ML estimates for real and hypothetical materials:

Task: estimate the ML-PBEsol result for a Ti₈Ta₄C₅N₄(11-1) slab [P2/c, no. 13].
Answer: work function 3.59 eV

Q: What does ML-r2SCAN+rVV10 give for monoclinic SrBiO₃(010) with a hexagonal PtSb(10-10) overlayer (remark: this method failed a lab check)?
A: The interface separation energy is 1.14 J/m2.

Task: estimate the ML-r2SCAN+rVV10 result for CuPo₂Cl [C2/c, no. 15].
Answer: formation enthalpy -0.29 eV per atom

Task: estimate the ML-RPBE result for the (11-21) surface of PrAgIn [P-62m].
Answer: energy of adsorption of CO (GGA-RPBE) -0.99 eV

Task: estimate the ML-HSEsol result for Al₄MgS₇ [C2, no. 5].
Answer: electronic contribution to the dielectric constant 4.27

Q: What does ML-r2SCAN give for a neutral sulfur-site vacancy in ordered CoSe₀.₃₇₅S₁.₆₂₅ [P1, no. 1] (S-rich growth conditions)?
A: The formation enthalpy is 1.51 eV.

Q: What does ML-r2SCAN+rVV10 give for ClSn(10-10) [P6₃/mmc] with a trigonal GeO₂(01-11) overlayer (remark: this method failed a lab check)?
A: The interface separation energy is 0.88 J/m2.

Task: estimate the ML-r2SCAN+rVV10 result for the Td-WTe₂/1L-HfS₂ junction.
Answer: unrelaxed separation energy per unit area 0.25 J/m2